# A fitted model's guesses for materials that may not exist (not first-principles results)

compound & symmetry & system & theory & result \\
\hline
ScNbSi2(0 0 1) surface & Amm2 & - & an ML model of the study of adsorption in HSE06 (starting from r2SCAN's structures) & CO adsorption energy (HSE06) -1.9 eV \\
Ta2MnFe3(0001) surface & R-3m & - & ML-RPBE & N adsorption energy (RPBE) -1.7 eV \\
MnCo2 & I4/mmm & (114) surface & ML-RPBE & N adsorption energy (RPBE) -0.7 eV \\
Ti3Mn3Fe6Rh4(10-12) surface & P3m1 & - & ML-RPBE & H adsorption energy (RPBE) -0.7 eV \\
Mg2BeP2(1 3 0) surface & Cmc2_1 & - & an ML model of the study of adsorption in HSE06 (starting from r2SCAN's structures) & energy of sulfur adsorption with the Heyd–Scuseria–Ernzerhof (HSE06) functional -0.5 eV \\
TiHf2N3 & P-3m1 & (01-14) surface & ML-r2SCAN & r2SCAN E_ad(OH) -2.2 eV \\
kesterite AZTS(1 0 0) surface & - & - & ML-r2SCAN & r2SCAN E_ad(NH2) 0.3 eV \\
Ca13Ir2 & P-1 & (010) surface & ML-r2SCAN & hydrogen adsorption energy calculated with the r²SCAN functional -0.8 eV \\